1. YCuO2 (P6_3/mmc, #194), chromium-for-copper substitution: ML-r2SCAN with HSE06 band edges (remark: further charges may be stable) transition level above valence band (0/-1) 2.94 eV
2. Mg2TiO4 (dimagnesium titanate) (C2/m, #12), native oxygen interstitial: ML-r2SCAN with HSE06 band edges (remark: further charges may be stable) transition level above valence band (0/-1) 2.49 eV
3. CaIn2P2 (P6_3/mmc, #194), carbon-for-phosphorus substitution: ML-r2SCAN with HSE06 band edges (remark: further charges may be stable) transition level above valence band (0/-1) 0.00 eV
4. AgMg2AlTe4 (I-42m, #121), lithium-for-magnesium substitution: ML-HSE06 (remark: further charges may be stable) transition level above valence band (0/-1) 0.27 eV